Estimates, from a fitted model

# ML-estimated enthalpy of formation [eV/atom]; ML-estimated Debye temperature Θ_D [K]; ML-estimated room-temperature thermal conductivity [W/(m K)]; ML-estimated modulus of compression [gigapascals]; ML-estimated highest optical phonon frequency [cm⁻¹]
Ce2Co2TeO7 -2.40 359 1.95 100 705
copper germanide (Cu₂Ge) -0.03 317 58 120 243
orthorhombic calcium dysprosium oxide (CaDy₂O₄) (Pnma, No. 62) -3.71 409 2.26 120 631
OSb₂ -0.70 228 2.47 52 396
LaIn₃B₄O₁₂ -2.58 453 3.96 150 1325
VCuO3F -2.00 372 2.20 58 972
Co0.4Pd0.6O0.89 -0.94 402 91 200 671
intermetallic CoSn₃ -0.11 273 14.2 90 225
aluminum silicide (Al₀.₁Si₀.₉) 0.00 546 22.1 90 505
tantalum niobium carbide (Ta₁.₉₈Nb₀.₀₂C₀.₉₂) -0.68 421 49.1 270 656
neodymium gadolinium oxide (Nd₁₃Gd₃O₂₄) -3.74 372 2.54 140 569
sodium thulium fluoride (NaTmF₄) -3.99 358 4.01 75 442
MgRu -0.02 359 39.5 130 310
Sb₂Se₃O₉ -1.14 265 3.97 31 853
GaRuPt2 -0.37 299 28.2 250 202
SiAg2S3 -0.49 221 0.274 54 580
Sb₂W 0.06 283 10.0 130 233
InSbO₄ -1.81 498 29.7 190 804
intermetallic YbRh -0.73 208 37.7 120 160
CsSc₅H₂S₉ -1.78 307 1.74 41 1064
barium ytterbium cobalt oxide (Ba₂YbCoO₅) -2.77 312 2.05 90 735
intermetallic CrCu₅ 0.07 338 43.1 130 274
VGe2 -0.17 492 10.2 130 288
osmium silicide (OsSi₂) -0.39 492 19.9 220 509